crystal	space group	case	theory	remark	result
antiperovskite Ti3TlN	-	(100) face	ML-RPBE	-	RPBE adsorption energy of O -2.8 eV
Ti8ZnCr7As8	P-62m	-	ML-r2SCAN	-	average linear thermal expansion coefficient at 300 K 12 10⁻⁶/K
1L WS2 supported on Ta (111)	-	-	ML-r2SCAN+rVV10	-	rigid work of separation 1.6 J m⁻²
BaNb2O5	P4/mmm	-	ML-r2SCAN	-	E_form -3.0 eV/atom
SrMgTi	P-62m	-	ML-r2SCAN	-	E_form 0.2 eV/atom
HfZrGe	P4/nmm	Hf–Zr antisite pair, charge: 0	ML-r2SCAN	-	ΔE for site exchange of a nearby atom pair 0.3 eV
Ca4SbAsO	I4mm	-	ML-HSE06	-	predicted bandgap energy 1.8 eV
Y2BiTe	I41/amd	-	ML-PBEsol	-	bulk elastic modulus 63 GPa
Ba2Sr2BiP3O5	P6_3mc	-	ML-r2SCAN+rVV10	-	E_form -2.3 eV/atom
Fm-3m LiBr (100)/Fd-3m Si (100) heterostructure, coincidence cell 3	-	-	ML-r2SCAN+rVV10 with HSE06 band edges	-	valence band offset of LiBr with respect to Si -2.9 eV
FeGe on CdTe(001)	-	-	ML-r2SCAN	-	interfacial energy 1.5 J m⁻²
CdSmCuO3Cl	P4/nmm	-	ML-r2SCAN+U	4f levels left out	predicted bandgap energy 1.3 eV
glassy (SiO2)0.707(B2O3)0.087(ZrO2)0.12(WO3)0.087	-	-	ML-r2SCAN+rVV10	a learned potential made the glass	material density 2.8 g/cc
SrTa2Os2	I4/mmm	-	ML-r2SCAN	-	predicted bandgap energy 0.0 eV
Pm-3m PbTiO3 (100) on R-3m RbTmO2 (0001)	-	-	ML-r2SCAN+rVV10	this method failed a lab check	work of separation 0.4 J m⁻²
Yb2Fe3O7	P63/mmc	-	ML-r2SCAN	-	predicted bandgap energy 0.0 eV